# Machine-learning estimates for possibly hypothetical materials

According to ML-r²SCAN, NiCr₂V₃ (P4/mmm) has an elastic modulus c13 of 88 GPa.
According to ML-r²SCAN, TaZn₂Ho₃ (Cmcm) has an elastic modulus c13 of 52 GPa.
According to ML-r²SCAN, La2Si3As3PRu (P1) has an elastic modulus c13 of 56 GPa.
According to ML-r²SCAN, Na5H10Pd6Rh9 (Pm) has an elastic modulus c13 of 82 GPa.
According to ML-r2SCAN+rVV10, C₂₀H₁₄Cl₂N₂ (P1̄) has an elastic modulus c13 of 9 GPa.
According to ML-r²SCAN, ZrBa₂F₈ (I4̄2m) has an elastic modulus c13 of 41 GPa.
At the ML-r2SCAN+rVV10 level, SrLi2LaCd3Se (R-3m) shows an elastic modulus c13 of 23 GPa.
According to ML-r²SCAN, Ga₂AgMg (P4/mmm) has an elastic modulus c13 of 58 GPa.
According to ML-r2SCAN+rVV10, SrYAgS3 (C2/m) has an elastic modulus c13 of 46 GPa.
At the ML-r2SCAN+rVV10 level, AsSe (Pbcn) shows an elastic modulus c13 of 12 GPa.
At the ML-r²SCAN level, SrLaRu2Si2 (P4mm) shows an elastic modulus c13 of 25 GPa.
According to ML-r²SCAN, MgZrP₄Pt₁₆ (P4mm) has an elastic modulus c13 of 179 GPa.
According to ML-r2SCAN+rVV10, VCuCaTe₃ (P2₁/m) has an elastic modulus c13 of 30 GPa.
At the ML-r2SCAN+rVV10 level, Cs2Lu2S3O (P21) shows an elastic modulus c13 of 22 GPa.
According to ML-r²SCAN, Ti3Co3SiGeS18 (P3m1) has an elastic modulus c13 of 18 GPa.
According to ML-r²SCAN, Al₂Mg₂SrN₄ (Cm) has an elastic modulus c13 of 77 GPa.
At the ML-r²SCAN level, Li5TaCu4O8 (R-3m) shows an elastic modulus c13 of 53 GPa.
At the ML-r²SCAN level, Al₃Cu₂Mg₄ (C2/m) shows an elastic modulus c13 of 33 GPa.
According to ML-r2SCAN+rVV10 and r2SCAN, ordered HgAs₁.₅P₀.₅ (P2₁) has an elastic modulus c13 of 28 GPa.
According to ML-r²SCAN, La5Mg9Al3Pt12 (I4/mcm) has an elastic modulus c13 of 79 GPa.
At the ML-r²SCAN level, CeTaNbGe2 (I-4m2) shows an elastic modulus c13 of 78 GPa.
According to ML-r²SCAN, RuNi (Cmmm) has an elastic modulus c13 of 186 GPa.
According to ML-r²SCAN, Ga₃PdTa₂ (Pmmn) has an elastic modulus c13 of 118 GPa.
According to ML-r2SCAN+rVV10, YLa₃S₆ (P2₁/m) has an elastic modulus c13 of 54 GPa.
At the ML-r²SCAN level, YSc2In (P4/mmm) shows an elastic modulus c13 of 41 GPa.
According to ML-r²SCAN, RuY₂Si₂ (R3̄m) has an elastic modulus c13 of 60 GPa.
According to ML-r²SCAN, Cu₂Ni₅W (Immm) has an elastic modulus c13 of 169 GPa.
According to ML-r²SCAN, Ti₆Y₂Li₂Ge₃ (P4/mmm) has an elastic modulus c13 of 53 GPa.
At the ML-r²SCAN level, Al₃Mg₉Ba (C2/m) shows an elastic modulus c13 of 20 GPa.
According to ML-r²SCAN, Al₅NbZr₄ (P4/mmm) has an elastic modulus c13 of 93 GPa.
At the ML-r²SCAN level, Al₁₁Ga (P6/mmm) shows an elastic modulus c13 of 63 GPa.
At the ML-r2SCAN+U level, FrCoS₂O₈ (P1̄) shows an elastic modulus c13 of 17 GPa.